Estimates for ideal, clean interfaces

- Tc(0001)/Pt3Ge(101) stack: ML-predicted r2SCAN+rVV10 ideal work of separation 4.6 J m-2
- In(101)/Mo2N(001) (anti-anatase structure): ML-predicted r2SCAN+rVV10 (remark: this method has passed no lab check, and failed one on pairs that react) ideal work of separation 2.1 J m-2
- Pm-3m ZrRu(111) on F-43m AlAs(110): ML-predicted r2SCAN+rVV10 (remark: this method failed a lab check: work of separation) ideal work of separation 2.7 J m-2
- P6222 TaGe2(10-11) on Pm-3m TbMg(111): ML-predicted r2SCAN+rVV10 ideal work of separation 2.8 J m-2
- CrB4(100)/Zr2Ni(101) stack: ML-predicted r2SCAN+rVV10 ideal work of separation 5.2 J m-2
- B(01-12)/rhombohedral InSe(0001) stack: ML-predicted r2SCAN+rVV10 ideal work of separation 1.8 J m-2
- LiTl(100)/IrO2(101) stack: ML-predicted r2SCAN+rVV10 ideal work of separation 3.1 J m-2
- Fm-3m Al(110) on I41/amd Mg2NF(001): ML-predicted r2SCAN+rVV10 (remark: this method failed a lab check: work of separation) ideal work of separation 1.3 J m-2
- InN(11-20)/ZnSe(110) stack: ML-predicted r2SCAN+rVV10 ideal work of separation 0.7 J m-2
- Y(0001)/Ni2Si(100) (Co2Si structure): ML-predicted r2SCAN+rVV10 (remark: this method has passed no lab check, and failed one on pairs that react) ideal work of separation 3.6 J m-2
- YCu5(0001)/Cu2CdSiTe4(001) stack: ML-predicted r2SCAN+rVV10 (remark: this method failed a lab check: work of separation) ideal work of separation 1.7 J m-2
- P63/mmc Zr(10-11) on P21/m ZrTe3(001): ML-predicted r2SCAN+rVV10 ideal work of separation 2.2 J m-2
- NiAs(10-10)/V2MoO8(010) stack: ML-predicted r2SCAN+rVV10 (remark: this method failed a lab check: work of separation) ideal work of separation 0.8 J m-2
- Fm-3m NbN(100) on Fm-3m ThN(100): ML-predicted r2SCAN+rVV10 ideal work of separation 2.4 J m-2
- MgPd(110)/LaTaO4(100) stack: ML-predicted r2SCAN+rVV10 (remark: this method failed a lab check: work of separation) ideal work of separation 1 J m-2
- Ra(110)/TiRu(100) stack: ML-predicted r2SCAN+rVV10 ideal work of separation 2 J m-2
- ScNiSb(110)/B6P(10-11) stack: ML-predicted r2SCAN+rVV10 ideal work of separation 2.7 J m-2
- InGaAs2(001) [zincblende (100)]/Cu3TaSe4(100) stack: ML-predicted r2SCAN+rVV10 ideal work of separation 0.9 J m-2
- CdSnAs2(110)/BaGeF6(10-10) stack: ML-predicted r2SCAN+rVV10 ideal work of separation 0.3 J m-2
- KErTe2(10-11)/Mg3Sb2(10-11) stack: ML-predicted r2SCAN+rVV10 ideal work of separation 0.6 J m-2
- Al(100)/MnPd(110) stack: ML-predicted r2SCAN+rVV10 ideal work of separation 3.3 J m-2
- Pm-3m Ti3AlC(111) on I41md TaP(101): ML-predicted r2SCAN+rVV10 ideal work of separation 3.9 J m-2